Learned estimates of DFT results for materials that may not exist (not calculations).

Crystal	Method	Shortest distance across the interface [angstrom]
P-6m2 NbN(10-11) on R3m BaTiO3(11-20)	ML-r²SCAN+rVV10	2.0